# Approximate values from a learned model

ML-r2SCAN run on Ca (Im-3m), dilute Mn solute finished: heat of solution from its element = 0.73 eV